{"formula": "MgSe2", "sg": "Pa-3", "case": "nitrogen incorporated on the selenium sublattice", "xc": "ML-r²SCAN with HSE06 band edges", "remark": "further charges may be stable", "(−1/0) acceptor level above the valence band [eV]": 0.6}
{"formula": "Si3O3N2", "sg": "Cm", "case": "nitrogen monovacancy", "xc": "ML-HSE06 hybrid DFT", "remark": "further charges may be stable", "(−1/0) acceptor level above the valence band [eV]": 3.9}
{"formula": "BaSbO2Cl", "sg": "Cmcm", "case": "N on O's site", "xc": "ML-HSE06 hybrid DFT", "remark": "further charges may be stable", "(−1/0) acceptor level above the valence band [eV]": 1.4}
{"formula": "YOF", "sg": "P4/nmm", "case": "Zr on Y's site", "xc": "ML-r²SCAN with HSE06 band edges", "remark": "further charges may be stable", "(−1/0) acceptor level above the valence band [eV]": 5.8}
{"formula": "ordered In0.75Ga0.25P", "sg": "P-43m", "case": "manganese incorporated on the gallium sublattice", "xc": "ML-r²SCAN with HSE06 band edges", "remark": "further charges may be stable", "(−1/0) acceptor level above the valence band [eV]": 0.4}
{"formula": "half-Heusler RhZrSb", "case": "oxygen incorporated on the antimony sublattice", "xc": "ML-HSE06 hybrid DFT", "remark": "further charges may be stable", "(−1/0) acceptor level above the valence band [eV]": 0.6}
{"formula": "LiAgPuS3", "sg": "P21/m", "case": "N on Pu's site", "xc": "ML-HSE06 hybrid DFT", "remark": "further charges may be stable", "(−1/0) acceptor level above the valence band [eV]": 0.6}
{"formula": "Si3N4", "sg": "P63/m", "case": "boron incorporated on the silicon sublattice", "xc": "ML-PBE0", "remark": "further charges may be stable", "(−1/0) acceptor level above the valence band [eV]": 1.0}
{"formula": "K2CdSiS4", "sg": "C2", "case": "Dy on K's site", "xc": "ML-DD-RSH-CAM", "remark": "further charges may be stable; 4f levels left out", "(−1/0) acceptor level above the valence band [eV]": 4.3}
{"formula": "ordered Hg0.75Zn0.25S", "sg": "Cmcm", "case": "lithium incorporated on the mercury sublattice", "xc": "ML-HSE06 hybrid DFT", "remark": "further charges may be stable", "(−1/0) acceptor level above the valence band [eV]": 0.0}
{"formula": "HfGeMoAs2O10", "sg": "P2/c", "case": "lanthanum incorporated on the hafnium sublattice", "xc": "ML-HSE06 hybrid DFT", "remark": "further charges may be stable", "(−1/0) acceptor level above the valence band [eV]": 0.9}
{"formula": "HfRbF5", "sg": "Cmce", "case": "titanium incorporated on the hafnium sublattice", "xc": "ML-r²SCAN with HSE06 band edges", "remark": "further charges may be stable", "(−1/0) acceptor level above the valence band [eV]": 6.3}
{"formula": "Li6NaRbSi8O20", "sg": "P2/m", "case": "carbon incorporated on the oxygen sublattice", "xc": "ML-DD-RSH-CAM", "remark": "further charges may be stable", "(−1/0) acceptor level above the valence band [eV]": 5.8}
{"formula": "MgSrP3O2N5", "sg": "P21/c", "case": "carbon incorporated on the nitrogen sublattice", "xc": "ML-HSE06 hybrid DFT", "remark": "further charges may be stable", "(−1/0) acceptor level above the valence band [eV]": 2.1}
{"formula": "HfO2", "sg": "P21/c", "case": "Nb on Hf's site", "xc": "ML-r2SCAN meta-GGA", "remark": "further charges may be stable", "(−1/0) acceptor level above the valence band [eV]": 4.3}
{"formula": "Si2N2O", "sg": "Cmc21", "case": "Al on Si's site", "xc": "ML-r2SCAN meta-GGA", "remark": "further charges may be stable", "(−1/0) acceptor level above the valence band [eV]": 1.2}
{"formula": "SrN2O6", "sg": "Pa-3", "case": "lithium incorporated on the strontium sublattice", "xc": "ML-DD-RSH-CAM", "remark": "further charges may be stable", "(−1/0) acceptor level above the valence band [eV]": 3.3}
{"formula": "SrIn2As2", "sg": "Imm2", "case": "Ge on As's site", "xc": "ML-r²SCAN+rVV10 with HSE06 band edges", "remark": "further charges may be stable", "(−1/0) acceptor level above the valence band [eV]": 0.0}
{"formula": "Mg2GeO4", "sg": "Imma", "case": "copper incorporated on the magnesium sublattice", "xc": "ML-DD-RSH-CAM", "remark": "further charges may be stable", "(−1/0) acceptor level above the valence band [eV]": 5.7}
{"formula": "Ba3SiO5", "sg": "I4/mcm", "case": "bromine incorporated on the oxygen sublattice", "xc": "ML-r²SCAN with HSE06 band edges", "remark": "further charges may be stable", "(−1/0) acceptor level above the valence band [eV]": 4.7}
{"formula": "Ga2Zn6Y5AsSe15", "sg": "P-1", "case": "zinc monovacancy", "xc": "ML-HSE06 hybrid DFT", "remark": "further charges may be stable", "(−1/0) acceptor level above the valence band [eV]": 0.5}
{"formula": "Al4SiSe8", "sg": "F-43m", "case": "Al vacancy", "xc": "ML-HSE06 hybrid DFT", "remark": "further charges may be stable", "(−1/0) acceptor level above the valence band [eV]": 0.4}
{"formula": "PdNaCsAs2", "sg": "Cmcm", "case": "holmium incorporated on the palladium sublattice", "xc": "ML-r²SCAN with HSE06 band edges", "remark": "further charges may be stable; 4f levels left out", "(−1/0) acceptor level above the valence band [eV]": 1.1}
{"formula": "C15H13BrO4", "sg": "P-1", "case": "bromine self-interstitial", "xc": "ML-DD-RSH-CAM", "remark": "further charges may be stable", "(−1/0) acceptor level above the valence band [eV]": 3.5}
{"formula": "TaGaBa2O6", "sg": "I4/m", "case": "oxygen monovacancy", "xc": "ML-HSE06 hybrid DFT", "remark": "further charges may be stable", "(−1/0) acceptor level above the valence band [eV]": 4.7}
{"formula": "CuSrSbOSe2", "sg": "P21/m", "case": "chlorine incorporated on the oxygen sublattice", "xc": "ML-r²SCAN with HSE06 band edges", "remark": "further charges may be stable", "(−1/0) acceptor level above the valence band [eV]": 1.4}
{"formula": "ZnAs2", "sg": "P43212", "case": "carbon incorporated on the arsenic sublattice", "xc": "ML-r²SCAN with HSE06 band edges", "remark": "further charges may be stable", "(−1/0) acceptor level above the valence band [eV]": 0.2}
{"formula": "WHfS4", "sg": "Amm2", "case": "interstitial H", "xc": "ML-DD-RSH-CAM", "remark": "further charges may be stable", "(−1/0) acceptor level above the valence band [eV]": 1.2}
{"formula": "LiCdGaF6", "sg": "P1", "case": "O on F's site", "xc": "ML-r²SCAN with HSE06 band edges", "remark": "further charges may be stable", "(−1/0) acceptor level above the valence band [eV]": 3.6}
{"formula": "V2MgAg2SrO8", "sg": "P-3", "case": "magnesium monovacancy", "xc": "ML-r²SCAN with HSE06 band edges", "remark": "further charges may be stable", "(−1/0) acceptor level above the valence band [eV]": 1.0}
{"formula": "ErCsO2", "sg": "I-42d", "case": "erbium monovacancy", "xc": "ML-r²SCAN with HSE06 band edges", "remark": "further charges may be stable; 4f levels left out", "(−1/0) acceptor level above the valence band [eV]": 1.8}
{"formula": "GeGa2S4", "sg": "Fddd", "case": "antisite germanium on the gallium sublattice", "xc": "ML-r²SCAN with HSE06 band edges", "remark": "further charges may be stable", "(−1/0) acceptor level above the valence band [eV]": 1.7}